Machine-learning estimates

[ML-HSE06+SOC] AlAs0.875P0.125/Cd0.3125Mg0.6875S, (110) orientation, at the in-plane lattice constant of GaAs (remark: this method failed a lab check): valence band offset Ev(AlAs0.875P0.125) − Ev(Cd0.3125Mg0.6875S) = 1.78 eV
[ML-HSE06+SOC] In0.25Al0.75N/Al0.6875Ga0.3125N, (10−10) orientation, at the in-plane lattice constant of GaN (remark: this method failed a lab check): valence band offset Ev(In0.25Al0.75N) − Ev(Al0.6875Ga0.3125N) = 0.14 eV
[ML-HSE06+SOC] In0.4375Ga0.5625As/In0.875Ga0.125As0.1875P0.8125, (110) orientation, at the in-plane lattice constant of InP (remark: this method failed a lab check): valence band offset Ev(In0.4375Ga0.5625As) − Ev(In0.875Ga0.125As0.1875P0.8125) = 0.35 eV
[ML-HSE06+SOC] In0.125Ga0.875N/AlN, (0001) orientation, at the in-plane lattice constant of GaN (remark: this method failed a lab check): valence band offset Ev(In0.125Ga0.875N) − Ev(AlN) = 0.68 eV
[ML-HSE06+SOC] In0.0625Al0.375Ga0.5625Sb/GaAs0.0625Sb0.9375 on In0.875Al0.125As(001) (remark: this method failed a lab check): valence band offset Ev(In0.0625Al0.375Ga0.5625Sb) − Ev(GaAs0.0625Sb0.9375) = -0.08 eV
[ML-HSE06+SOC] Hg0.1875Mg0.8125S/Al0.875Ga0.125As0.9375P0.0625, (110) orientation, at the in-plane lattice constant of Ge (remark: this method failed a lab check): valence band offset Ev(Hg0.1875Mg0.8125S) − Ev(Al0.875Ga0.125As0.9375P0.0625) = -1.63 eV
[ML-HSE06+SOC] AlAs/In0.5Al0.5As0.9375Sb0.0625, (110) orientation, at the in-plane lattice constant of InAs0.1875P0.8125 (remark: this method failed a lab check): valence band offset Ev(AlAs) − Ev(In0.5Al0.5As0.9375Sb0.0625) = -0.21 eV
[ML-HSE06+SOC] Hg0.1875Cd0.125Mg0.6875S/Si, (001) orientation, at the in-plane lattice constant of Al0.3125Ga0.6875As0.75Sb0.25 (remark: this method failed a lab check): valence band offset Ev(Hg0.1875Cd0.125Mg0.6875S) − Ev(Si) = -1.67 eV
[ML-HSE06+SOC] In0.3125Ga0.6875As0.0625Sb0.9375/Hg0.5Zn0.5S0.3125Se0.6875, (001) orientation, at the in-plane lattice constant of GaSb (remark: this method failed a lab check): valence band offset Ev(In0.3125Ga0.6875As0.0625Sb0.9375) − Ev(Hg0.5Zn0.5S0.3125Se0.6875) = 1.01 eV
[ML-HSE06+SOC] In0.5Al0.25Ga0.25As/In0.25Al0.25Ga0.5Sb, (001) orientation, at the in-plane lattice constant of InP (remark: this method failed a lab check): valence band offset Ev(In0.5Al0.25Ga0.25As) − Ev(In0.25Al0.25Ga0.5Sb) = -0.99 eV
[ML-HSE06+SOC] Zn0.875Cd0.125Se/Al0.4375Ga0.5625As0.9375Sb0.0625, (001) orientation, at the in-plane lattice constant of GaAs (remark: this method failed a lab check): valence band offset Ev(Zn0.875Cd0.125Se) − Ev(Al0.4375Ga0.5625As0.9375Sb0.0625) = -0.80 eV
[ML-HSE06+SOC] Si0.25Ge0.75/Si0.96875Sn0.03125, (001) orientation, at the in-plane lattice constant of Si0.875Sn0.125 (remark: this method failed a lab check): valence band offset Ev(Si0.25Ge0.75) − Ev(Si0.96875Sn0.03125) = 0.43 eV
[ML-HSE06+SOC] ZnO/In0.1875Ga0.8125N, (10−10) orientation, at the in-plane lattice constant of AlN (remark: this method failed a lab check): valence band offset Ev(ZnO) − Ev(In0.1875Ga0.8125N) = -0.15 eV
[ML-HSE06+SOC] Al0.0625Ga0.9375As0.5625Sb0.4375/In0.6875Al0.125Ga0.1875As0.5P0.5 on InP(001) (remark: this method failed a lab check): valence band offset Ev(Al0.0625Ga0.9375As0.5625Sb0.4375) − Ev(In0.6875Al0.125Ga0.1875As0.5P0.5) = 0.58 eV
[ML-HSE06+SOC] Si0.75Ge0.25/Si0.90625Sn0.09375, (001) orientation, at the in-plane lattice constant of Si (remark: this method failed a lab check): valence band offset Ev(Si0.75Ge0.25) − Ev(Si0.90625Sn0.09375) = -0.13 eV
[ML-HSE06+SOC] Zn0.625Mg0.375S/Ge, (110) orientation, at the in-plane lattice constant of GaAs (remark: this method failed a lab check): valence band offset Ev(Zn0.625Mg0.375S) − Ev(Ge) = -2.31 eV
[ML-HSE06+SOC] Zn0.5Cd0.5Se/MgS0.1875Se0.8125, (001) orientation, at the in-plane lattice constant of InP (remark: this method failed a lab check): valence band offset Ev(Zn0.5Cd0.5Se) − Ev(MgS0.1875Se0.8125) = 0.91 eV
[ML-HSE06+SOC] Zn0.1875Cd0.5625Mg0.25Te/Cd0.5625Mg0.4375Te, (001) orientation, at the in-plane lattice constant of CdTe (remark: this method failed a lab check): valence band offset Ev(Zn0.1875Cd0.5625Mg0.25Te) − Ev(Cd0.5625Mg0.4375Te) = 0.16 eV
[ML-HSE06+SOC] GaAs/In0.9375Al0.0625As0.5625Sb0.4375, (110) orientation, at the in-plane lattice constant of GaAs (remark: this method failed a lab check): valence band offset Ev(GaAs) − Ev(In0.9375Al0.0625As0.5625Sb0.4375) = -0.95 eV
[ML-HSE06+SOC] ZnS0.25Se0.75/Si, (001) orientation, at the in-plane lattice constant of InP (remark: this method failed a lab check): valence band offset Ev(ZnS0.25Se0.75) − Ev(Si) = -0.83 eV
[ML-HSE06+SOC] GaP/In0.4375Al0.5625As0.1875P0.8125, (001) orientation, at the in-plane lattice constant of InAs0.625P0.375 (remark: this method failed a lab check): valence band offset Ev(GaP) − Ev(In0.4375Al0.5625As0.1875P0.8125) = 0.44 eV
[ML-HSE06+SOC] GaAs0.6875P0.3125/AlP, (001) orientation, at the in-plane lattice constant of Si0.59375Ge0.40625 (remark: this method failed a lab check): valence band offset Ev(GaAs0.6875P0.3125) − Ev(AlP) = 0.92 eV
[ML-HSE06+SOC] GaAs0.3125Sb0.6875/AlAs, (001) orientation, at the in-plane lattice constant of InSb (remark: this method failed a lab check): valence band offset Ev(GaAs0.3125Sb0.6875) − Ev(AlAs) = 0.60 eV
[ML-HSE06+SOC] Si0.75Ge0.25/In0.3125Al0.6875As0.25P0.75 on Si0.15625Ge0.84375(001) (remark: this method failed a lab check): valence band offset Ev(Si0.75Ge0.25) − Ev(In0.3125Al0.6875As0.25P0.75) = 0.66 eV